Estimates for ideal, clean interfaces

- WC-type ZrTe(10-11) on cubic Mo3Si(100): ML-estimated r²SCAN+rVV10 work of separation 3.33 J/m²